# Learned estimates of DFT results for materials that may not exist (not first-principles results)

La₂LuPa₄O₁₀ [Cmcm] was studied in ML-r²SCAN, where its bulk modulus K equals 154 GPa. the Re(101̄0)/monolayer ZrS₃ junction was studied in ML-r²SCAN+rVV10 with HSE06 band edges (remark: this method failed a lab check), where its ΦBn equals 0.1 eV.